These calculated values have been blurred a little, so none is exact.

For the metastable (+/0) donor level above the valence band for an O vacancy adjacent to N at the O position in theta-aluminum oxide, the approximate HSE value is about 4.20 eV.
The metastable (-/2-) double acceptor level above the valence band obtained with approximate HSE for the N interstitial adjacent to Ti at the Hf position in monoclinic hafnia (remark: Ti_Hf–N_i can rearrange into a lower defect) is about 4.2 eV.
Method: approximate PBE0; property: pair binding energy (Mg$_\text{Al}$′ + V$_\text{N}^{×}$ → (Mg$_\text{Al}$-V$_\text{N}$)′, energy cost of separating the pair); structure: a N vacancy adjacent to Mg at the Al position in 2H-aluminum nitride; value: 0.73 eV.
If you need the pair binding energy (neutral pair from neutral constituents, energy cost of separating the pair) for C on O's site next to Nb on Zr's site in monoclinic ZrO2 (P21/c), approximate HSE gives about 1.79 eV.
Question: For La at the Zr position adjacent to C at the O position in ordered Hf$_{0.5}$Zr$_{0.5}$O$_2$ (Pc, monoclinic, modeled as an ordered alloy), what is the lowest total energy found for defects 4.23 Å apart minus that of the nearest pair in the -3 charge state in approximate r²SCAN? Answer: -0.51 eV.
What does approximate r2SCAN+rVV10 with HSE06 band edges give for the Schottky barrier height for holes of a Cu (111) contact to single-layer MoSSe (S side down) (remark: this method failed a lab check: a barrier's change between two contacts, against spectra)? about 1.90 eV.
For reference, the approximate r²SCAN segregation energy relative to bulk germanium for Pb in place of Ge or Si at the interface of Ge on Si(111) (1.95×10¹⁴ per cm²) is about -0.11 eV.
We consider the H interstitial adjacent to Al at the Si position in 4H-silicon carbide, for which the approximate HSE (0/2-) transition level below the conduction band is about 0.9 eV.
[approximate HSE] The pair binding energy (neutral pair from neutral constituents, energy cost of separating the pair) for Sc at the Si position adjacent to Ge at the Si position in 4H-silicon carbide (P6$_3$mc, hexagonal) is -0.27 eV.
Evaluating the pair binding energy (neutral pair from neutral constituents, energy cost of separating the pair) for Mo at the In position adjacent to C at the O position in cubic indium(III) oxide (remark: a level of C_O–Mo_In may be missing) with approximate HSE gives 2.4 eV.
Result for interstitial sodium at the interface of Si$_{0.75}$Ge$_{0.25}$ grown on (110)-oriented silicon (1.19×10¹⁴ atoms/cm²) (remark: the alloy is an ordered stand-in), approximate HSE level, segregation energy relative to bulk silicon: about -0.16 eV.
This section concerns Fe at the Ga position adjacent to Ca at the Ga position in β-gallium(III) oxide (C2/m, monoclinic), whose (0/-) acceptor level above the valence band in approximate PBE0 is 1.99 eV.
The approximate HSE dopant energy in bulk In$_{0.25}$Ga$_{0.75}$N relative to bulk GaN for Cu as an interstitial at the interface of In0.25Ga0.75N on GaN(0001) (2.85×10¹⁴ per cm²) is -0.5 eV.
For Mg at the Si position adjacent to a C antisite on the Si site in 4H-silicon carbide, we find the approximate HSE pair binding energy (neutral pair from neutral constituents, energy cost of separating the pair) to be 0.19 eV.
[approximate r2SCAN (VASP, cutoff ev: 450, mesh ang: 32)] The E$_{seg}$ per defect for a Σ3(111) grain boundary in Co with substitutional C at the tight site (4-fold supercell) is about 1.2 eV.
The approximate HSE value of the migration energy (E$_m$) parallel to [0 0 1] for interstitial Li (Li$_\text{i}$) diffusion in wurtzite zinc(II) oxide (1+ charge state) is about 0.1 eV.
The approximate r²SCAN prediction for the pair binding energy (C$_\text{N}$′ + V$_\text{N}^{•}$ → (C$_\text{N}$-V$_\text{N}$)$^{×}$, energy cost of separating the pair) of a N vacancy adjacent to C at the N position in beta-silicon nitride is about 1.38 eV.
The predicted migration barrier for 3D diffusion for interstitial Ti (Ti$_\text{i}$) diffusion in rhombohedral lithium tantalate (4+ charge state), using approximate HSE, is about 2.8 eV.
